Task: estimate the ML-r2SCAN result for a neutral sulfur vacancy in MnAgS2 (Cm) (S-rich).
Answer: defect formation energy 1.29 eV

Q: What does ML-r2SCAN give for a neutral nitrogen vacancy in GaSc2N3 (C2/c) (N-rich)?
A: The defect formation energy is 2.75 eV.